Machine-learning estimates, not calculations

According to ML-HSE06, B on Al's site next to a vacancy of O in theta-Al2O3 has a binding energy (positive if they attract) (B_Al(0) + v_O(+2) → B_Al–v_O(+2)) of 1.34 eV.
According to ML-HSE06, a V_Hf vacancy beside the Hf vacancy in monoclinic HfO2 has a binding energy (positive if they attract) (between neutral defects) of 1.13 eV.
According to ML-estimated HSE06, a complex of chlorine at a nitrogen site and an extra, interstitial carbon atom in wurtzite GaN has a pair binding energy at total charge +1 of 1.31 eV.
According to surrogate HSE06, the Hf_Sc-Cl_i complex in cubic Sc2O3 [Ia-3] has a binding energy (positive if they attract) (Hf_Sc(+1) + Cl_i(+1) → Hf_Sc–Cl_i(+2)) of -0.17 eV.
According to estimated HSE06, Se occupying one C site next to a single P atom replacing Si in 4H-SiC has a binding energy when E_F lies at mid-gap of -0.94 eV.
At the ML-predicted HSE06 level, a C_P substitution paired with tungsten on the gallium site in cubic GaP shows a neutral-state association energy of 2.07 eV.
At the ML-predicted HSE06 level, the Cl_O-Na_Zr complex in monoclinic ZrO2 shows a binding energy (attraction positive) for Cl_O(+1) + Na_Zr(+1) → Cl_O–Na_Zr(+2) of 1.48 eV.
According to surrogate HSE06, the In_Ga-Zn_Ga complex in beta-Ga2O3 [C2/m] has a binding energy for E_F pinned at the host's own trapped hole's level of 0.01 eV.